Estimates from a network trained on simulations for known or invented materials:

Calculations on Cu1 Ge1 Ni3 [Pbca] with ML-DFT (PBEsol) yield a bulk resistivity at room temperature of 14.2 μΩ·cm. With ML-r2SCAN meta-GGA, we obtain for As5 Sc5 Zr1 [Im$\bar{3}$] a bulk resistivity at room temperature of 48 μΩ·cm. With ML-r2SCAN meta-GGA, we obtain for C6 Ta6 Ti1 [C2/m] a bulk resistivity at room temperature of 25.0 μΩ·cm. Calculations on Co3 Ge2 Sc1 [C2/m] with ML-r2SCAN meta-GGA yield a bulk resistivity at room temperature of 66 μΩ·cm. With ML-r2SCAN meta-GGA, we obtain for Zr4Sc4Nb13V39 [I4mm] a bulk resistivity at room temperature of 160 μΩ·cm. Calculations on Ge1 In2 Pt3 [Cmmm] with ML-r2SCAN meta-GGA yield a bulk resistivity at room temperature of 15.8 μΩ·cm. Calculations on MgAl5O6 [C2/m] with ML-r2SCAN meta-GGA yield a bulk resistivity at room temperature of 20.8 μΩ·cm. Calculations on Ta7 W3 [Im$\bar{3}$m] with ML-PBEsol + spin-orbit coupling yield a bulk resistivity at room temperature of 11.2 μΩ·cm.